Machine-learning estimates, not calculations

{"formula": "SrTiN2 (001) grown on LiOH (001)", "xc": "ML-predicted r2SCAN+rVV10", "ideal work of separation (W_sep) [J/m^2]": 0.77}
{"formula": "NaRhO2 (0001) grown on NdGaO3 (110)", "xc": "ML-predicted r2SCAN+rVV10", "ideal work of separation (W_sep) [J/m^2]": 1.4}
{"formula": "ErSb (100) grown on LaSeF (0001)", "xc": "ML-predicted r2SCAN+rVV10", "remark": "this method failed a lab check: work of separation", "ideal work of separation (W_sep) [J/m^2]": 0.94}
{"formula": "Y2BiO2 (001) grown on PrPt2 (111)", "xc": "ML-predicted r2SCAN+rVV10", "ideal work of separation (W_sep) [J/m^2]": 2.48}
{"formula": "Ir (001)/Mg-terminated KMgF3 (001) stack", "xc": "ML-predicted r2SCAN+rVV10", "remark": "this method failed a lab check: a work of adhesion's change between two substrates", "separation work [J/m^2]": 0.62}
{"formula": "VN (100) grown on Ni2Si (001)", "xc": "ML-predicted r2SCAN+rVV10", "ideal work of separation (W_sep) [J/m^2]": 2.24}
{"formula": "R-3m PdCoO2(01-12) on Pnma LaYO3(100)", "xc": "ML-predicted r2SCAN+rVV10", "remark": "this method failed a lab check: work of separation", "ideal work of separation (W_sep) [J/m^2]": 1.74}
{"formula": "MoSi2 (001) grown on ZrB2 (0001)", "xc": "ML-predicted r2SCAN+rVV10", "ideal work of separation (W_sep) [J/m^2]": 4.68}